Formula & Symmetry & System & Functional & Remark & Result \\
\hline
Li2Nb3SeS6 & Amm2 & - & ML-r2SCAN & - & Drude plasma frequency 1.84 eV \\
MgSiN2 & P-4m2 & (112) surface & ML-r2SCAN+rVV10 & - & ionization potential (IP) 5.21 eV \\
RuNiRh2 & P4/mmm & - & ML-r2SCAN & - & estimated band-gap energy 0.00 eV \\
Ba2Ga6O11 & Pnnm & Sn on Ga's site & ML-HSE06 & further charges may be stable & ε(+1/0) − Ev 4.42 eV \\
Mg2Cr4B5 & Ibam & Cr and Mg on each other's sites, charge: 0 & ML-r2SCAN & - & antisite pair formation energy (nearby sites) 1.61 eV \\
CdZnSi2As4 & I4_1/amd & - & ML-r2SCAN & - & effective mass (holes) 0.37 m0 \\
hexagonal WSe2 (0001) with an orthorhombic SiS2 (110) overlayer & - & - & ML-r2SCAN+rVV10 with HSE06 band edges & - & barrier height for holes going from SiS2 to WSe2 -1.84 eV \\
amorphous Al2O3 covered by largely disordered NbTl, with 4.5 interfacial O atoms per nm² & - & - & ML-r2SCAN & a learned potential made the glass; this method failed a lab check & Φm,eff 4.55 eV \\
amorphous Si0.41B0.36Ca0.23O1.59 & - & - & ML-r2SCAN+rVV10 & a learned potential made the glass & E 56 GPa \\
CsAuS & Cmcm & - & ML-r2SCAN and r2SCAN+rVV10 & - & high-frequency relative permittivity 4.28 \\
Ca3HfZr2N6 & C2/m & hydrogen interstitial & ML-HSE06 & further charges may be stable & ε(+1/0) − Ev 1.40 eV \\
Ca2CoFeO5 & Pnma & - & ML-r2SCAN+U & without LO-TO splitting & highest phonon wavenumber at q = 0 (without LO–TO splitting) 725 cm^-1 \\
Au3Sn & P6_3/mmc & - & ML-r2SCAN, quasi-harmonic to first order & - & αV/3 at 300 K (r2SCAN) 20.7 10⁻⁶/K \\
TmBiPo3 & R3m & hydrogen interstitial & an ML model of the study of a defect (r2SCAN+rVV10, against HSE06's band edges) & further charges may be stable & ΔEf of the defect at midgap under optimal growth conditions for its formation 1.52 eV \\
HgGe6Pb2I18 & P-31m & - & ML-HSE06 & - & estimated band-gap energy 2.37 eV \\
Se5O & C2/c & temperature: 300 & ML-r2SCAN+rVV10 & - & isotropic average of the lattice thermal conductivity tensor at 300 K without isotopic disorder (phonon Boltzmann equation, r2SCAN meta-GGA) 0.83 W/(m K) \\